1. MnTaF6 (space group C2/m): ML-r2SCAN+rVV10 bulk modulus B 26.5 GPa